Surrogate-model predictions

compound	system	functional	binding energy evaluated at the conduction band's bottom [eV]
zinc-blende InP	nearest-neighbor pair of substitutional Si on the P sublattice and Ga in place of one P atom	ML-HSE06	-0.38